Task: estimate the ML-DFT (r2SCAN) result for a-HfO2-CaO (molar ratio 53:47) (remark: a learned potential made the glass).
Answer: static dielectric constant ε0 16

Q: What does ML-DFT (r2SCAN) give for amorphous Al39Y37Hf24 oxide (remark: a learned potential made the glass)?
A: The static dielectric constant ε0 is 15.

Task: estimate the ML-DFT (r2SCAN) result for amorphous Ge76Te22La2 oxide (remark: a learned potential made the glass).
Answer: static dielectric constant ε0 9

Q: What does ML-DFT (r2SCAN) give for amorphous Hf67In33 oxide (remark: a learned potential made the glass)?
A: The static dielectric constant ε0 is 18.

Task: estimate the ML-DFT (r2SCAN) result for a-Ta2O5-SrO-Al2O3 (molar ratio 38.9:41.3:19.8) (remark: a learned potential made the glass).
Answer: static dielectric constant ε0 14

Task: estimate the ML-DFT (r2SCAN) result for amorphous Zr66Te23Ti11 oxide (remark: a learned potential made the glass).
Answer: static dielectric constant ε0 21

Q: What does ML-DFT (r2SCAN) give for a-SiO2-Y2O3-B2O3 (molar ratio 67.5:24.5:7.9) (remark: a learned potential made the glass)?
A: The static dielectric constant ε0 is 9.

Q: What does ML-DFT (r2SCAN) give for amorphous Si56B28Fe16 oxide (remark: a learned potential made the glass)?
A: The static dielectric constant ε0 is 4.4.

Task: estimate the ML-DFT (r2SCAN) result for a-Al0.31La0.3B0.28Si0.11O0.62N0.62 (remark: a learned potential made the glass).
Answer: static dielectric constant ε0 14

Q: What does ML-DFT (r2SCAN) give for a-SiO2-MgO-Al2O3-TiO2 (molar ratio 47.5:31.6:13:7.9) (remark: a learned potential made the glass)?
A: The static dielectric constant ε0 is 7.2.

Q: What does ML-DFT (r2SCAN) give for a-ZnO-SiO2-TiO2 (molar ratio 48:31:21) (remark: a learned potential made the glass)?
A: The static dielectric constant ε0 is 11.

Task: estimate the ML-DFT (r2SCAN) result for a-P2O5-B2O3-HfO2 (molar ratio 56.5:17.4:26.1) (remark: a learned potential made the glass).
Answer: static dielectric constant ε0 5.6

Task: estimate the ML-DFT (r2SCAN) result for a-W0.46Ti0.38Al0.16O1.17N0.81 (remark: a learned potential made the glass).
Answer: static dielectric constant ε0 21

Task: estimate the ML-DFT (r2SCAN) result for amorphous Ti16As20Sn15Se49 (remark: a learned potential made the glass).
Answer: static dielectric constant ε0 24

Q: What does ML-DFT (r2SCAN) give for a-Sc2O3-SiO2 (molar ratio 80.2:19.8) (remark: a learned potential made the glass)?
A: The static dielectric constant ε0 is 18.

Q: What does ML-DFT (r2SCAN) give for amorphous Ti67Zr25Al8 oxide (remark: a learned potential made the glass)?
A: The static dielectric constant ε0 is 27.